Properties predicted by machine learning for real and hypothetical materials (not first-principles results).

We ran ML-r2SCAN with HSE06 band edges on La replacing Ba (La_Ba) in orthorhombic BaSiN2 (space group No. 64) (growth conditions giving the lowest defect formation energy) (remark: further charges may be stable) and found that its formation energy with Fermi level in mid gap is 0.07 eV.

When Cl replacing O (Cl_O) in orthorhombic SnGa4O7 (space group No. 31) (growth conditions giving the lowest defect formation energy) is calculated with ML-r2SCAN with HSE06 band edges (remark: further charges may be stable), the formation energy with Fermi level in mid gap is 0.50 eV.

We ran ML-r2SCAN with HSE06 band edges on Tm replacing Hg (Tm_Hg) in monoclinic HgAg2GeS4 (space group No. 7) (growth conditions giving the lowest defect formation energy) (remark: further charges may be stable) and found that its formation energy with Fermi level in mid gap is 0.62 eV.

When interstitial H in HfZr3O8 (space group P1) is calculated with an ML model of the study of a defect (r2SCAN, against HSE06's band edges, with one trapped carrier's self-interaction removed) (remark: further charges may be stable), the defect's formation energy in mid-gap, under the growth that favours it is 0.95 eV.

When Br replacing Se (Br_Se) in trigonal MoSeS (molybdenum sulfide selenide) (space group No. 164) (growth conditions giving the lowest defect formation energy) is calculated with ML-r2SCAN+rVV10 with HSE06 band edges (remark: further charges may be stable), the formation energy with Fermi level in mid gap is 1.06 eV.

We ran ML-r2SCAN+rVV10 with HSE06 band edges on the Mg vacancy (V_Mg) in cubic Cd7MgS8 (space group No. 216) (growth conditions giving the lowest defect formation energy) (remark: further charges may be stable) and found that its formation energy with Fermi level in mid gap is 2.14 eV.

We ran an ML model of the study of a defect (r2SCAN+rVV10, against HSE06's band edges) on As replacing Se (As_Se) in monoclinic InMg2AgSe4 (space group No. 8) (remark: further charges may be stable) and found that its defect's formation energy in mid-gap, under the growth that favours it is 1.29 eV.

When Se on Sb's site in Ca5Ga2Sb6 (space group Pbam) (in the growth that favours it most) is calculated with ML-r2SCAN+rVV10 with HSE06 band edges (remark: further charges may be stable), the formation energy with Fermi level in mid gap is 1.11 eV.

We ran ML-r2SCAN with HSE06 band edges on the Nb vacancy (V_Nb) in orthorhombic NbMg2SmN4 (space group No. 31) (growth conditions giving the lowest defect formation energy) (remark: further charges may be stable) and found that its formation energy with Fermi level in mid gap is 6.16 eV.

When Ta replacing Mo (Ta_Mo) in monoclinic Bi2Mo3O12 (dibismuth trimolybdenum dodecaoxide) (space group No. 14) is calculated with an ML model of the study of a defect (r2SCAN, against HSE06's band edges, with one trapped carrier's self-interaction removed) (remark: further charges may be stable), the defect's formation energy in mid-gap, under the growth that favours it is 1.17 eV.

When the S vacancy (V_S) in tetragonal HgAg2SiS4 (space group No. 82) (growth conditions giving the lowest defect formation energy) is calculated with ML-r2SCAN+rVV10 with HSE06 band edges (remark: further charges may be stable), the formation energy with Fermi level in mid gap is 1.33 eV.

When C replacing Se (C_Se) in orthorhombic SAgOsSe3 (space group No. 19) (growth conditions giving the lowest defect formation energy) is calculated with ML-r2SCAN with HSE06 band edges (remark: further charges may be stable), the formation energy with Fermi level in mid gap is 3.70 eV.

We ran ML-r2SCAN+rVV10 with HSE06 band edges on the Pa vacancy (V_Pa) in orthorhombic PaSr2S4 (space group No. 55) (growth conditions giving the lowest defect formation energy) (remark: further charges may be stable) and found that its formation energy with Fermi level in mid gap is 1.72 eV.

When Al replacing B (Al_B) in monoclinic Ba2MgB2O6 (space group No. 12) (growth conditions giving the lowest defect formation energy) is calculated with ML-r2SCAN with HSE06 band edges (remark: further charges may be stable), the formation energy with Fermi level in mid gap is 1.25 eV.

We ran ML-r2SCAN with HSE06 band edges on O vacancy in La2Zr2O7 (space group P-62c) (in the growth that favours it most) (remark: further charges may be stable) and found that its formation energy with Fermi level in mid gap is -2.21 eV.

We ran an ML model of the study of a defect (r2SCAN+rVV10, against HSE06's band edges, with one trapped carrier's self-interaction removed) on Sb replacing Te (Sb_Te) in tetragonal Cd4MgTe5 (space group No. 119) (remark: further charges may be stable) and found that its defect's formation energy in mid-gap, under the growth that favours it is 0.72 eV.

We ran ML-r2SCAN with HSE06 band edges on Mg on Ga's site in CuGaS2 (space group I-42d) (in the growth that favours it most) (remark: further charges may be stable) and found that its formation energy with Fermi level in mid gap is -0.08 eV.

We ran ML-r2SCAN with HSE06 band edges on the Sn vacancy (Vac_Sn) in tetragonal V2SnBaO8 (space group No. 119) (growth conditions giving the lowest defect formation energy) (remark: further charges may be stable) and found that its formation energy with Fermi level in mid gap is 6.14 eV.

We ran ML-r2SCAN with HSE06 band edges on Si on Be's site in BeSiAsP (space group I212121) (in the growth that favours it most) (remark: further charges may be stable) and found that its formation energy with Fermi level in mid gap is 0.89 eV.

When the H interstitial (H_i) in orthorhombic TiS2 (titanium disulfide) (space group No. 57) is calculated with an ML model of the study of a defect (r2SCAN, against HSE06's band edges, with one trapped carrier's self-interaction removed) (remark: further charges may be stable), the defect's formation energy in mid-gap, under the growth that favours it is 0.73 eV.

We ran ML-r2SCAN with HSE06 band edges on Ge on As's site in BiAsO4 (space group Pbcn) (in the growth that favours it most) (remark: further charges may be stable) and found that its formation energy with Fermi level in mid gap is 0.29 eV.

We ran ML-r2SCAN+rVV10 with HSE06 band edges on Rh replacing Ti (Rh_Ti) in orthorhombic SnTiSe3 (space group No. 62) (growth conditions giving the lowest defect formation energy) (remark: further charges may be stable) and found that its formation energy with Fermi level in mid gap is 0.77 eV.

When interstitial O in Bi6GeO7(ZrO4)2 (space group C2) (in the growth that favours it most) is calculated with ML-r2SCAN with HSE06 band edges (remark: further charges may be stable), the formation energy with Fermi level in mid gap is 1.07 eV.

We ran ML-r2SCAN with HSE06 band edges on interstitial Zn in Ba3ZnO4 (space group Cmm2) (in the growth that favours it most) (remark: further charges may be stable) and found that its formation energy with Fermi level in mid gap is 1.47 eV.

We ran ML-r2SCAN with HSE06 band edges on the La interstitial (La_i) in stannite CZTS (growth conditions giving the lowest defect formation energy) (remark: further charges may be stable) and found that its formation energy with Fermi level in mid gap is 4.04 eV.

We ran ML-r2SCAN with HSE06 band edges on the Zr vacancy (V_Zr) in triclinic TiZr3Ba4O12 (space group No. 1) (growth conditions giving the lowest defect formation energy) (remark: further charges may be stable) and found that its formation energy with Fermi level in mid gap is 1.84 eV.

When Bi replacing Se (Bi_Se) in hexagonal Pb3AgSiSe4Br3 (space group No. 173) is calculated with an ML model of the study of a defect (r2SCAN, against HSE06's band edges, with one trapped carrier's self-interaction removed) (remark: further charges may be stable), the defect's formation energy in mid-gap, under the growth that favours it is 1.51 eV.

When a F-on-As antisite (F_As) in tetragonal CaSrAsF (space group No. 129) (growth conditions giving the lowest defect formation energy) is calculated with ML-r2SCAN with HSE06 band edges (remark: further charges may be stable), the formation energy with Fermi level in mid gap is 1.05 eV.

We ran ML-r2SCAN+rVV10 with HSE06 band edges on a Bi interstitial (Bi_i) in orthorhombic Bi2Se3 (bismuth selenide) (space group No. 62) (growth conditions giving the lowest defect formation energy) (remark: further charges may be stable) and found that its formation energy with Fermi level in mid gap is 0.88 eV.

When the H interstitial (H_i) in rhombohedral TaAg3Te3Se (space group No. 160) is calculated with an ML model of the study of a defect (r2SCAN, against HSE06's band edges) (remark: further charges may be stable), the defect's formation energy in mid-gap, under the growth that favours it is 1.75 eV.

We ran ML-r2SCAN with HSE06 band edges on P replacing O (P_O) in trigonal GeSi3O8 (space group No. 154) (growth conditions giving the lowest defect formation energy) (remark: further charges may be stable) and found that its formation energy with Fermi level in mid gap is 4.65 eV.

We ran ML-r2SCAN+rVV10 with HSE06 band edges on Sn replacing In (Sn_In) in tetragonal BiAg8In7Te2S14 (space group No. 122) (growth conditions giving the lowest defect formation energy) (remark: further charges may be stable) and found that its formation energy with Fermi level in mid gap is 0.36 eV.